Surrogate-model predictions

At the ML-predicted HSE06 level, S at a site normally held by O paired with Nb at a site normally held by Zn at nearest-neighbour distance in wurtzite ZnO shows a fixed-charge binding energy for Nb_Zn(+2) + S_O(0) → Nb_Zn–S_O(+2) of -0.03 eV.
At the ML-predicted HSE06 level, the nearest-neighbour configuration of Cd on the Zr sublattice and Sr at a site normally held by Hf in HfZrO4 in Pc (an ordered alloy) shows a binding energy for all-neutral constituents of 0.93 eV.
According to estimated HSE06, a complex of a N atom occupying a C site and a Be_i interstitial in diamond has a reaction energy gain for N_C(0) + Be_i(+1) → N_C–Be_i(+1) of 2.28 eV.
At the surrogate HSE06 level, the first-neighbour pair formed by substitutional Cu on the Hf site and S substituting for O in monoclinic HfO2 in P21/c shows a binding energy (positive if they attract) (Cu_Hf(-1) + S_O(0) → Cu_Hf–S_O(-1)) of 2.82 eV.
At the ML-estimated HSE06 level, a nearest-neighbor pair of an O_C substitution and chlorine substituting for carbon in 4H-SiC in P63mc (remark: shallow levels aren't counted) shows a E(+5/+3) − E_VBM of 0.49 eV.
At the ML-HSE06 level, interstitial F next to interstitial H in silicon shows an energy released by the reaction F_i(+1) + H_i(-1) → F_i–H_i(0) of 1.57 eV.
According to estimated HSE06, Cd on Zr's site next to Na on Zr's site in monoclinic ZrO2 (remark: shallow levels aren't counted) has a -1/-2 level relative to the VBM of 1.3 eV.
At the estimated HSE06 level, F on As's site next to Si on As's site in cubic BAs (remark: shallow levels aren't counted) shows a transition level above valence band (-1/-2) of 1.8 eV.
According to ML-HSE06, the Sr_Si-V_Si pair in α-quartz SiO2 has an energy lowering upon pairing, Sr_Si(+2) + v_Si(0) → Sr_Si–v_Si(+2) of 4.59 eV.
At the ML-predicted r2SCAN level, the +2 state of Co on interstitial sites in AlN in P63mc (wurtzite) shows a long-range migration barrier of 1.58 eV.
At the estimated HSE06 level, O occupying one As site and Mg substituting for Al on neighbouring sites in zinc-blende AlAs in F-43m (remark: shallow levels aren't counted) shows an energy of the 0/-1 transition above the valence band top of 1.74 eV.
According to estimated HSE06, Lu at a site normally held by Zr with As on the O sublattice as its nearest neighbour in zircon, ZrSiO4 has a E_B (neutral) of 2.83 eV.
At the ML-estimated HSE06 level, the nearest-neighbour pair of substitutional Sc on the Al site and C at a site normally held by Al in corundum (Al2O3) (remark: shallow levels aren't counted) shows a +2/+1 charge-state transition energy above the VBM of 0.69 eV.
According to ML-estimated HSE06, a nearest-neighbor pair of Nb substituting for Be and La replacing a Be atom in wurtzite BeO in P63mc has a fixed-charge binding energy (q = -3) of 1.49 eV.
At the ML-predicted r2SCAN level, Cd_int carrying total charge +2 in zinc-blende GaSb shows a migration barrier of 0.54 eV.
At the surrogate r2SCAN level, Sr on the Ga site paired with a Ga vacancy in charge state -4 in Ga2O3 (β-phase) shows a migration barrier of 2.27 eV.